# Estimates from a network trained on simulations (not calculations)

Task: estimate the ML-DFT (r2SCAN) result for La2Tc2B2Cl2O11 [#38].
Answer: heat of formation -2.5 eV/atom

Task: estimate the ML-r2SCAN+rVV10 result for SrPr2Ga2O7 [P3m1].
Answer: heat of formation -3.0 eV/atom

Task: estimate the ML-DFT (r2SCAN) result for Sc7CSBr2Cl8 [#11].
Answer: heat of formation -2.1 eV/atom

Q: What does ML-DFT (r2SCAN) give for TlAgHfSe3 [#11]?
A: The heat of formation is -0.9 eV/atom.

Q: What does ML-DFT (r2SCAN) give for Y2Al6GaNi5Au8 [Immm]?
A: The heat of formation is -0.6 eV/atom.

Q: What does ML-r2SCAN+rVV10 give for Bi4MnTe7 [#12]?
A: The heat of formation is -0.3 eV/atom.

Task: estimate the ML-DFT (PBEsol) result for YFeSn7Rh7Au16 [#119].
Answer: heat of formation -0.2 eV/atom

Task: estimate the ML-r2SCAN+rVV10 result for TaMo2N3 [P3m1].
Answer: heat of formation -0.8 eV/atom